Fr3VCl6·4H2O (Immm) by ML-r2SCAN+U shifted to the HSE06 gap => refractive index extrapolated to infinite wavelength 1.6
Y4CoIr3 (Pmmm) by ML-r²SCAN => energy of the lowest plasmon mode 12 eV
NiCuTe4 (P2_1/c) by ML-r²SCAN => reflectivity (450 nm) 57 %
BaCa2Al2Ge2 (Immm) by ML-r²SCAN => imaginary part of the interband dielectric function at 5 eV 6.5